| formula | space group | functional | transverse elastic wave velocity v_t [km s⁻¹] |
|---|---|---|---|
| TaNi2Pd2 | I4/mmm, no. 139 | ML-r2SCAN | 2.55 |
| Sr2Al2In2Au2Se8S | C2/m, no. 12 | ML-r2SCAN+rVV10 | 1.60 |
| Mn3ZnGe2 | Pmm2 | ML-r2SCAN | 2.84 |
| Sc2PdCuGa4 | Amm2, no. 38 | ML-r2SCAN | 3.08 |
| Ca3TeS2 | Immm, no. 71 | ML-r2SCAN+rVV10 | 3.29 |
| Ti6Ni5Ir | C2/m, no. 12 | ML-r2SCAN | 2.64 |
| Ba4ZrP4 | P42/nmc, no. 137 | ML-r2SCAN+rVV10 | 2.00 |
| Ce2IrB2 | P42/mnm, no. 136 | ML-r2SCAN | 2.41 |
| C18H14P4 | P-1, no. 2 | ML-r2SCAN+rVV10 | 1.94 |
| Ca8In2Al | I4/mmm, no. 139 | ML-r2SCAN | 2.76 |
| AlZn2Sn | R-3m, no. 166 | ML-r2SCAN | 1.99 |
| CuAuInSb | P3m1, no. 156 | ML-r2SCAN | 1.61 |
| NbNi5Mg2 | I4/mmm | ML-r2SCAN | 3.28 |
| LaMnGa2Co5Ge6 | F-43m, no. 216 | ML-r2SCAN | 2.80 |
| Ba2Zn2SbRhF14 | P1, no. 1 | ML-r2SCAN | 2.04 |
| Ti6PtAg | Pm-3, no. 200 | ML-r2SCAN | 2.88 |